Estimated by a model fitted to DFT

Q: What does surrogate r2SCAN+rVV10 give for Fm-3m AcH2(110) on I4/mcm Co2B(101)?
A: The work of separation is 2 J/m2.

Q: What does surrogate r2SCAN+rVV10 give for MnPt (110)/Co₂Si (100)?
A: The work of separation is 4.3 J/m2.

Task: estimate the surrogate r2SCAN+rVV10 result for TaP (103)/NiSi₂ (111).
Answer: work of separation 1.9 J/m2

Task: estimate the surrogate r2SCAN+rVV10 result for Ba₃SnO (111)/Mo₂N (100).
Answer: work of separation 1.8 J/m2

Q: What does surrogate r2SCAN+rVV10 give for NiAl (110)/Ta₂O₅ (100) (remark: this method failed a lab check: a work of adhesion's change between two substrates)?
A: The work of separation is 0.8 J/m2.

Q: What does surrogate r2SCAN+rVV10 give for AlTi₄N₃ (0001)/Fe (100)?
A: The work of separation is 5 J/m2.

Task: estimate the surrogate r2SCAN+rVV10 result for Ta₆S (10-1)/tetragonal HfO₂ (100) (remark: this method failed a lab check: work of separation).
Answer: work of separation 2 J/m2

Q: What does surrogate r2SCAN+rVV10 give for NiS (11-20)/Si (110) (remark: this method failed a lab check: work of separation)?
A: The work of separation is 2.4 J/m2.

Q: What does surrogate r2SCAN+rVV10 give for Cmcm SrSn(001) on Pmn21 Cu2CdGeS4(010) (remark: this method failed a lab check: work of separation)?
A: The work of separation is 0.8 J/m2.

Q: What does surrogate r2SCAN+rVV10 give for BaZrO₃ (100)/cubic CsPbBr₃ (100)?
A: The work of separation is 1 J/m2.

Q: What does surrogate r2SCAN+rVV10 give for Cr₂AlC (0001)/Ag (110)?
A: The work of separation is 2.7 J/m2.

Q: What does surrogate r2SCAN+rVV10 give for P6/mmm TiB2(0001) on Fm-3m SrO(100) (remark: this method failed a lab check: work of separation)?
A: The work of separation is 1.1 J/m2.

Q: What does surrogate r2SCAN+rVV10 give for Fm-3m ThN(100) on I-42d CdSnP2(100) (remark: this method failed a lab check: work of separation)?
A: The work of separation is 1.4 J/m2.

Task: estimate the surrogate r2SCAN+rVV10 result for P63/mmc Ti2InN(0001) on R-3m YOF(0001) (remark: this method failed a lab check: work of separation).
Answer: work of separation 0.9 J/m2

Q: What does surrogate r2SCAN+rVV10 give for InAs (100)/CuCrO₂ (1-102)?
A: The work of separation is 1 J/m2.

Task: estimate the surrogate r2SCAN+rVV10 result for FeCo (110)/AgCoO₂ (10-10) (remark: this method failed a lab check: work of separation).
Answer: work of separation 2.4 J/m2

Task: estimate the surrogate r2SCAN+rVV10 result for Mo₂N (100)/HfH₂ (101).
Answer: work of separation 3.2 J/m2

Q: What does surrogate r2SCAN+rVV10 give for Bi(0001) on Al-ended Ta2AlC(0001) (211 MAX structure) (remark: this method has passed no lab check, and failed one on pairs that react)?
A: The work of separation is 1 J/m2.

Q: What does surrogate r2SCAN+rVV10 give for CdF₂ (111)/Li₂O (111)?
A: The work of separation is 0.5 J/m2.

Task: estimate the surrogate r2SCAN+rVV10 result for NiAs (10-11)/ScGe (010).
Answer: work of separation 2.4 J/m2

Q: What does surrogate r2SCAN+rVV10 give for ZrMo₂ (100)/Th (100)?
A: The work of separation is 3.4 J/m2.

Q: What does surrogate r2SCAN+rVV10 give for YbIn (110)/SrS (100) (remark: this method failed a lab check: work of separation)?
A: The work of separation is 0.8 J/m2.

Q: What does surrogate r2SCAN+rVV10 give for YGe₃ (010)/La₂TiO₅ (100) (remark: this method failed a lab check: work of separation)?
A: The work of separation is 1.8 J/m2.

Q: What does surrogate r2SCAN+rVV10 give for ZrRu (110)/TmTl (111)?
A: The work of separation is 2.8 J/m2.